At the ML model of the study of a defect (r2SCAN+rVV10, against HSE06's band edges) level, a H interstitial defect (H_{i}) in Bi4Cu3La3 (space group I-43d, cubic) (remark: further charges may be stable) shows a defect's formation energy in mid-gap, under the growth that favours it of 1.4 eV.

According to ML-r2SCAN with HSE06 band edges, a vacancy on the As sublattice (V_{As}) in In3AsS2 (space group Pmma, orthorhombic) (in the growth limit that most favours this defect) (remark: further charges may be stable) has a formation energy with Fermi level in mid gap of 1.5 eV.

At the ML-r2SCAN+rVV10 with HSE06 band edges level, O on the Se site (O_{Se}) in SnBeAg2Se4 (space group I-4, tetragonal) (in the growth limit that most favours this defect) (remark: further charges may be stable) shows a formation energy with Fermi level in mid gap of 2.3 eV.

At the ML model of the study of a defect (r2SCAN, against HSE06's band edges) level, interstitial Li in Sc3IrO6 (space group R-3) (remark: further charges may be stable) shows a defect's formation energy in mid-gap, under the growth that favours it of 2.7 eV.

According to ML-r2SCAN with HSE06 band edges, interstitial Sb (Sb_{i}) in Ge2SiSb3 (space group C2/m, monoclinic) (in the growth limit that most favours this defect) (remark: further charges may be stable) has a formation energy with Fermi level in mid gap of 2.2 eV.

According to ML-r2SCAN with HSE06 band edges, Ni on the Al site (Ni_{Al}) in Al4BaS7 (space group Pmn21, orthorhombic) (in the growth limit that most favours this defect) (remark: further charges may be stable) has a formation energy with Fermi level in mid gap of 0.6 eV.

At the ML-r2SCAN with HSE06 band edges level, C on Pu's site in Na2YPuS4 (space group P2/m) (in the growth that favours it most) (remark: further charges may be stable) shows a formation energy with Fermi level in mid gap of 3.1 eV.

According to ML-r2SCAN+rVV10 with HSE06 band edges, interstitial Se (Se_{i}) in GdTlSiSe4 (space group P21, monoclinic) (in the growth limit that most favours this defect) (remark: further charges may be stable) has a formation energy with Fermi level in mid gap of 1.1 eV.

At the ML-r2SCAN+rVV10 with HSE06 band edges level, Cu on the Ga site (Cu_{Ga}) in ordered AgGa0.5Al0.5Se2 (space group I-4, tetragonal) (in the growth limit that most favours this defect) (remark: further charges may be stable) shows a formation energy with Fermi level in mid gap of 0.6 eV.

According to ML-r2SCAN with HSE06 band edges, antisite Al on the Ta sublattice (Al_{Ta}) in TaAlO4 (space group P2/c, monoclinic) (in the growth limit that most favours this defect) (remark: further charges may be stable) has a formation energy with Fermi level in mid gap of 1.2 eV.

At the ML-r2SCAN+rVV10 with HSE06 band edges level, La on the Ba site (La_{Ba}) in BaTeS3 (space group Pnma, orthorhombic) (in the growth limit that most favours this defect) (remark: further charges may be stable) shows a formation energy with Fermi level in mid gap of 0.7 eV.

According to an ML model of the study of a defect (r2SCAN+rVV10, against HSE06's band edges), interstitial Cu in Ag2HgGeTe2S2 (space group C2) (remark: further charges may be stable) has a defect's formation energy in mid-gap, under the growth that favours it of 0.6 eV.

At the ML model of the study of a defect (r2SCAN+rVV10, against HSE06's band edges) level, a H interstitial defect (H_{i}) in AgSbS2 (space group P63/mmc, hexagonal) (remark: further charges may be stable) shows a defect's formation energy in mid-gap, under the growth that favours it of 1.2 eV.

At the ML model of the study of a defect (r2SCAN, against HSE06's band edges) level, As on the Si site (As_{Si}) in ordered Ge0.5Si0.5 (space group F-43m, cubic) (remark: further charges may be stable) shows a defect's formation energy in mid-gap, under the growth that favours it of 0.6 eV.

According to ML-r2SCAN with HSE06 band edges, Li on the Zn site (Li_{Zn}) in ordered ZnSe0.5S0.5 (space group P3m1, trigonal) (in the growth limit that most favours this defect) (remark: further charges may be stable) has a formation energy with Fermi level in mid gap of -0.2 eV.

According to ML-r2SCAN with HSE06 band edges, B on the Ga site (B_{Ga}) in ordered Ga0.5Al0.5F3 (space group R-3, rhombohedral) (in the growth limit that most favours this defect) (remark: further charges may be stable) has a formation energy with Fermi level in mid gap of 1.1 eV.

At the ML-r2SCAN+rVV10 with HSE06 band edges level, a vacancy on the Y sublattice (V_{Y}) in Bi2NpY3Se6S3 (space group Pnma, orthorhombic) (in the growth limit that most favours this defect) (remark: further charges may be stable) shows a formation energy with Fermi level in mid gap of 1.2 eV.

At the ML-r2SCAN+rVV10 with HSE06 band edges level, Br on the Se site (Br_{Se}) in La4N2Se3 (space group C2/c, monoclinic) (in the growth limit that most favours this defect) (remark: further charges may be stable) shows a formation energy with Fermi level in mid gap of -1.1 eV.

According to ML-r2SCAN with HSE06 band edges, antisite Zr on the Ti sublattice (Zr_{Ti}) in ordered BaZr0.5Ti0.5O3 (space group Fm-3m, cubic) (in the growth limit that most favours this defect) (remark: further charges may be stable) has a formation energy with Fermi level in mid gap of 0.1 eV.

At the ML-r2SCAN with HSE06 band edges level, Nb on the Hf site (Nb_{Hf}) in t-HfO2 (in the growth limit that most favours this defect) (remark: further charges may be stable) shows a formation energy with Fermi level in mid gap of 0.4 eV.

At the ML-r2SCAN with HSE06 band edges level, antisite O on the F sublattice (O_{F}) in Sn5CuBa2O9F8 (space group Pm, monoclinic) (in the growth limit that most favours this defect) (remark: further charges may be stable) shows a formation energy with Fermi level in mid gap of 1.2 eV.

According to ML-r2SCAN+rVV10 with HSE06 band edges, F on the Se site (F_{Se}) in SnCdAg2Se2S2 (space group Fmm2, orthorhombic) (in the growth limit that most favours this defect) (remark: further charges may be stable) has a formation energy with Fermi level in mid gap of 1.1 eV.

At the ML-r2SCAN with HSE06 band edges level, interstitial S (S_{i}) in MoS3 (space group P21/c, monoclinic) (in the growth limit that most favours this defect) (remark: further charges may be stable) shows a formation energy with Fermi level in mid gap of 1.4 eV.

According to ML-r2SCAN+rVV10 with HSE06 band edges, interstitial Sb (Sb_{i}) in Hf2KSbSe6 (space group P-31m, trigonal) (in the growth limit that most favours this defect) (remark: further charges may be stable) has a formation energy with Fermi level in mid gap of 1.2 eV.